Rough figures, taken from calculations and perturbed at random

{"compound": "beta-Ga2O3", "space_group": "C2/m", "system": "Cl on O's site next to Ti on Ga's site", "method": "approximate HSE06", "binding energy (positive if they attract) (Cl_O(+1) + Ti_Ga(+1) → Cl_O–Ti_Ga(+2)) [eV]": -0.93}
{"compound": "quartz (silicon(IV) oxide)", "space_group": "P3_221, trigonal", "system": "pair made of a hafnium-on-silicon substitution and an oxygen vacancy", "method": "approximate HSE06", "remark": "Hf_Si–v_O(+2) may not be converged", "binding energy (positive if they attract) (Hf_Si(0) + v_O(+2) → Hf_Si–v_O(+2)) [eV]": 1.66}
{"compound": "ferroelectric orthorhombic hafnium(IV) oxide", "system": "pair made of an aluminum-on-hafnium substitution and a magnesium-on-hafnium substitution", "method": "approximate HSE06", "binding energy (positive if they attract) (Fermi level at the conduction band's bottom) [eV]": 0.34}
{"compound": "α-aluminum(III) oxide", "space_group": "R-3c, rhombohedral", "system": "pair made of a lanthanum-on-aluminum substitution and the oxygen self-interstitial", "method": "approximate HSE06", "remark": "the host may rearrange around O_i(+2)", "binding energy (positive if they attract) (Fermi level at the valence band's top) [eV]": 0.13}